Estimated by a model fitted to DFT

Formula, Method, Remark, Work of separation [J/m²]
P63/mmc MnSb(10-10) on P4/mmm TiAl(001), ML-estimated r2SCAN+rVV10, -, 3
tetragonal TiH2(101) on cubic TiTc(100), ML-estimated r2SCAN+rVV10, -, 3.7
Pm-3m ErMg(110) on P63/mmc Ta2GaC(0001), ML-estimated r2SCAN+rVV10, -, 3.4
P6/mmm YbSi2(10-11) on P21212 Pd7Se4(100), ML-estimated r2SCAN+rVV10, -, 2.6
Cmcm YGe3(010) on R-3m Bi3Se4(0001), ML-estimated r2SCAN+rVV10, -, 2.1
orthorhombic Zr3AlN(001) on orthorhombic FeAl3Si2(100), ML-estimated r2SCAN+rVV10, -, 2.8
Im-3m Mo(100) on I4/mmm ZrH2(101), ML-estimated r2SCAN+rVV10, -, 3.4
P21/c TaON(100) on I41/a CaZnF4(001), ML-estimated r2SCAN+rVV10, -, 2.2
orthorhombic LaRh(001) on cubic Y2C3(100), ML-estimated r2SCAN+rVV10, -, 2.1
tetragonal Nb5Ge3(110) on cubic ZnTe(110), ML-estimated r2SCAN+rVV10, this method failed a lab check: work of separation, 1.8
trigonal Sc2C(0001) on hexagonal ZnO(0001)B, ML-estimated r2SCAN+rVV10, this method failed a lab check: work of separation, 4.5
trigonal PtTe2(0001) on trigonal Zr5Te6(11-20), ML-estimated r2SCAN+rVV10, -, 0.9
P63/m Ti3Se4(10-10) on Fm-3m Al(111), ML-estimated r2SCAN+rVV10, -, 1.3
cubic Ni3Si(100) on tetragonal BiOF(001), ML-estimated r2SCAN+rVV10, this method failed a lab check: work of separation, 1.1
Al(111)/KCl(001) (rock salt structure), ML-estimated r2SCAN+rVV10, this method failed a lab check: a work of adhesion's change between two substrates, 0.3
cubic MgPd(110) on trigonal Ti3O(0001), ML-estimated r2SCAN+rVV10, -, 3.3